monoclinic Ag(C<sub>4</sub>F<sub>4</sub>N<sub>2</sub>)(NO<sub>2</sub>) (C2/c) by ML-r²SCAN+rVV10 shifted to the HSE06 gap -> birefringence at long wavelengths 0.37
29.4Ga<sub>2</sub>O<sub>3</sub>·29.4Nb<sub>2</sub>O<sub>5</sub>·41.3SiO<sub>2</sub> glass by ML-r²SCAN+rVV10 (remark: a learned potential made the glass) -> mean coordination of the cations 4.62